Estimates, from a fitted model

For each compound: ML-estimated C33 [GPa]; ML-estimated volume per atom [Å³ per atom]
Mg₀.₉₆Ge₀.₀₄O₂H₂: 50 8.29
Na₃TlGeO₃: 71 17.24
ErGe₂P₂ (space group I4/mmm, No. 139): 166 19.75
As₀.₀₃P₀.₉₇: 44.8 20.3
Ga₀.₈₈Sc₀.₁₂N: 318 11.81
Cs4Ni2HgBr10: 31.2 33.3
TmB2W2C (space group I4/mmm): 433 12.17
CeNi₈CuSb₄: 228 15.31
Mn₃.₂₅Sn₀.₇₅: 166 14.76
EuNi₂B₂C: 231 11.38
Tl₃NaCr₂O₈: 107 14.82
TiCr2AlB2: 358 10.63
CSe₀.₀₂O₀.₉₈: 4.34 18.91
Bi2CdSe4: 67 27.9
Bi0.94As0.06: 42.7 34.0
Mo₅As₃: 339 15.65
ZrV₂Ga₃.₂Si₀.₈: 271 15.35
La₂NiFe₄Pb₂: 134 19.69
CoCl₃: 52 21.5
Lu₃S₂O₄: 219 15.21
CePd₂B₂C: 259 13.02
RbRhSe₂: 86 23.8
NdRu₂Sn₂: 179 20.7
Lu₂ZnS₄: 115 22.7